Bi3Fe on amorphous HfO2 with 2 O/nm² between them by ML-DFT (r2SCAN) (remark: a learned potential made the glass; this method failed a lab check) → effective work function 4.68 eV
CdNb/ZrO2 stack by ML-DFT (r2SCAN) (remark: a learned potential made the glass; this method failed a lab check) → effective work function 3.84 eV